Surrogate-model predictions for real and hypothetical materials (not first-principles results)

KLi<sub>2</sub>H<sub>18</sub>C<sub>3</sub>O<sub>6</sub> [No. 4] was studied in ML-r2SCAN+rVV10 shifted to the HSE06 gap, where its Abbe value equals 71.
Within ML-r2SCAN+rVV10 shifted to the HSE06 gap, C<sub>10</sub>H<sub>7</sub>F<sub>2</sub>MoO<sub>2</sub> [No. 2] is found to have an Abbe value of 12.8.
AlCaRb<sub>3</sub>F<sub>8</sub> [No. 2] was studied in ML-r2SCAN shifted to the HSE06 gap, where its Abbe value equals 112.
Within ML-r2SCAN+U shifted to the HSE06 gap, UNa<sub>2</sub>RbBr<sub>6</sub> [No. 146] is found to have an Abbe value of 19.5.